| compound | symmetry | system | functional | remark | result |
|---|---|---|---|---|---|
| P4/mmm TiAl(001) on Fm-3m LaP(100) | - | - | ML-r2SCAN+rVV10 with HSE06 band edges | this method failed a lab check | Ec − EF at the interface -0.5 eV |
| Sn | Fd-3m | dilute Pb dopant | ML-r2SCAN | - | heat of solution with respect to the pure elemental solute 0.4 eV |